Approximate values: calculated results with some random noise added.

Modelling migration of the Cl_O–V_O pair in Y3Al5O12 (YAG) (Ia-3d, garnet, charge state +1) (remark: At the highest saddle the closed shell isn't the lowest electronic state) with approximate r2SCAN, one finds that the three-dimensional migration energy is 3.6 eV.
Within the approximate HSE06 with spin–orbit coupling approximation, the segregation energy E_seg from the bulk for the Si0.5Ge0.5/amorphous Ti0.50(Si,Ge)0.50 interface (sample 13) with Sn in place of Si at site 1 of layer 5 (neighboring atoms: 3 Ge and 1 Si) takes the value 0.09 eV.
For Zr(10-11) on a BaCl2(101) substrate (remark: this method failed a lab check: a barrier's change between two metals on one substrate), the approximate r²SCAN+rVV10 with HSE06 band edges p-SBH is about 5.73 eV.
The approximate r2SCAN lowest calculated energy vs. the NN pair (charge 0, separation 5.08 Å) for P_S-Re_Mo in 2H-molybdenum disulfide is 0.21 eV.
The approximate HSE06 prediction for the association energy for In_Si (q = 0) + Cr_i (q = +1) -> (In_Si–Cr_i) (q = +1) (positive means attraction) of In on Si's site next to interstitial Cr in diamond cubic Si (Fd-3m) is 0.48 eV.
Next is Cd on SiGe(110), where approximate r²SCAN with HSE06 band edges puts the n-SBH at 1.02 eV.
Approximate HSE06 puts the (2+/0) charge transition level below the CBM for Sb_Ge-Sb_Ge in Ge (germanium) at 0.39 eV.
The association energy for Ga_Si (q = -1) + Cr_i (q = +1) -> (Ga_Si–Cr_i) (q = 0) (positive means attraction) for Ga_Si-Cr_i in Si (silicon), according to approximate r2SCAN, is about 0.4 eV.
Turning to N on P's site next to a vacancy of In in zinc-blende InP (F-43m) (remark: N_P–v_In(0) can rearrange into a lower defect; the host may rearrange around N_P–v_In(0); N_P–v_In can rearrange into a lower defect; v_In(0) can rearrange into a lower defect; the host may rearrange around v_In(0); v_In can rearrange into a lower defect), the approximate HSE06 association energy for neutral pair from neutral constituents (positive means attraction) amounts to about -0.22 eV.
In approximate r²SCAN+rVV10 with HSE06 band edges, the electron barrier from Te into Bi2Se3O10 associated with Bi2Se3O10(11-1) deposited on Te(10-10) is 0.87 eV.
